Within ML-HSE, the point defect N_Se in Ba2B4Se13 (P21/c) (remark: further charges may be stable) is found to have an acceptor ionization energy (0/-1) of 0.80 eV.
Within ML-r2SCAN with HSE06 band edges, the point defect Pd_Ca in Zr2CaTeO8 (Cmmm) (remark: further charges may be stable) is found to have an acceptor ionization energy (0/-1) of 3.26 eV.
The point defect Ni_Se in AmAl2Se4 (Cccm) was studied in ML-r2SCAN with HSE06 band edges (remark: further charges may be stable), where its acceptor ionization energy (0/-1) equals 1.42 eV.
Within ML-DD-RSH-CAM, the point defect N_Se in ordered WSe0.5S1.5 (Pm) (remark: further charges may be stable) is found to have an acceptor ionization energy (0/-1) of 0.13 eV.